Estimates, from a fitted model

Columns: ML-estimated bandgap [eV]; ML-estimated volume modulus [GPa]; ML-estimated linear thermal expansion coefficient [×10⁻⁶ K⁻¹]; ML-estimated atomic volume [Å³/atom]; ML-estimated formation enthalpy [eV/atom]
KSiPO₅ = 7.8, 76, 14, 12.49, -2.82
RbNbS₀.₂Se₁.₈O₇ = 3.9, 29.4, 21, 16.13, -1.79
AgInSiS4 = 2.9, 39.6, 8, 22.7, -0.69
CeIr₄Al₂Ge₄ = 0.30, 165, 9, 16.90, -0.73
Na₀.₁Ag₀.₉F = 3.0, 63, 24, 14.92, -1.28
Li1.9Na0.1O = 6.8, 77, 24, 8.55, -2.03
PrScCd₂Te₅ = 0.8, 37.3, 13, 30.9, -1.08
Cs₃Nb₂AsS₁₁ = 2.0, 16.8, 28, 28.2, -0.95
Ba6In2SnSe11 = 2.1, 35.4, 15, 30.7, -1.66
HfTl2In2Se6 = 1.5, 27.8, 12, 28.3, -0.80
Sc₃S₂NO₁₁ = 5.1, 79, 8, 13.30, -2.50
P0.95O0.05 = 1.3, 22.9, 13, 21.8, -0.09
AgScSe4Zn2 = 1.8, 54, 8, 23.9, -0.99
Ho₀.₇Dy₀.₃Br₃ = 4.8, 19.5, 22, 34.0, -2.16
CsFe₂O₀.₃Se₂.₇ = 0.65, 20.1, 22, 27.1, -0.81
Ca10Ge16(N2O17)3 = 4.2, 78, 11, 12.84, -2.03
Cd₀.₉₂Hg₀.₀₈Te = 1.2, 40.6, 4.9, 33.4, -0.48
SmVSe₂O₈ = 2.7, 62, 12, 13.40, -2.01
LiSb3(NbS3)4 = 0.9, 56, 13, 21.1, -0.90
Nd4SbRhSe9 = 1.1, 64, 12, 24.7, -1.53
Ho₁.₉Yb₀.₁O₃ = 5.5, 151, 8, 14.83, -3.93
Ba2ZnCu2Se2O2 = 2.2, 67, 16, 18.46, -1.65
BeCeAgO₃ = 2.8, 115, 9, 13.32, -2.67
MgSb2Te = 0.55, 38.0, 14, 29.4, -0.44